Q: What does ML-DFT (r2SCAN) give for Be1 K2 Se2 in Ibam (remark: without LO-TO splitting)?
A: The highest zone-center phonon frequency is 509 cm-1.

Q: What does ML-DFT (r2SCAN) give for Ga1 La3 O6 in Cm (remark: without LO-TO splitting)?
A: The highest zone-center phonon frequency is 662 cm-1.

Task: estimate the ML-DFT (r2SCAN) result for In4 La2 Te9 in P2_1/c (remark: without LO-TO splitting).
Answer: highest zone-center phonon frequency 195 cm-1

Task: estimate the ML-DFT (r2SCAN) result for O6 Pb1 Ta2 in Pnma (remark: without LO-TO splitting).
Answer: highest zone-center phonon frequency 930 cm-1

Task: estimate the ML-r²SCAN+rVV10 result for In1 N2 O6 in P2_1/c (remark: without LO-TO splitting).
Answer: highest zone-center phonon frequency 1489 cm-1

Task: estimate the ML-r²SCAN+rVV10 result for Mo9 Po14 S7 in Cm (remark: without LO-TO splitting).
Answer: highest zone-center phonon frequency 440 cm-1

Task: estimate the ML-r²SCAN+rVV10 result for Ge1 Pd1 Se3 in C2/m (remark: without LO-TO splitting).
Answer: highest zone-center phonon frequency 314 cm-1

Q: What does ML-DFT (r2SCAN) give for Ra2YbNbO6 in Fm-3m (remark: without LO-TO splitting)?
A: The highest zone-center phonon frequency is 760 cm-1.

Task: estimate the ML-r²SCAN+U result for Ca1 Mo1 Se3 in P2_1/c (remark: without LO-TO splitting).
Answer: highest zone-center phonon frequency 300 cm-1

Q: What does ML-DFT (r2SCAN) give for Mg2ScVO6 in P21/c (remark: without LO-TO splitting)?
A: The highest zone-center phonon frequency is 784 cm-1.

Q: What does ML-r²SCANh give for FeB9H37C19O9 in P-1 (remark: without LO-TO splitting)?
A: The highest zone-center phonon frequency is 3317 cm-1.

Task: estimate the ML-DFT (r2SCAN) result for Cu1 O8 Rh1 Te2 in Pnma (remark: without LO-TO splitting).
Answer: highest zone-center phonon frequency 743 cm-1

Q: What does ML-DFT (r2SCAN) give for Hf6C3O2 in C2/m (remark: without LO-TO splitting)?
A: The highest zone-center phonon frequency is 631 cm-1.

Task: estimate the ML-r²SCAN+rVV10 result for Cl4 Cs2 F2 Pd1 in I4/mmm (remark: without LO-TO splitting).
Answer: highest zone-center phonon frequency 525 cm-1

Task: estimate the ML-DFT (r2SCAN) result for O8 Pr2 Se2 Ta3 in Pnnm (remark: without LO-TO splitting).
Answer: highest zone-center phonon frequency 857 cm-1

Q: What does ML-DFT (r2SCAN) give for Br1 F1 Hf2 Mg6 N6 in Fm-3m (remark: without LO-TO splitting)?
A: The highest zone-center phonon frequency is 712 cm-1.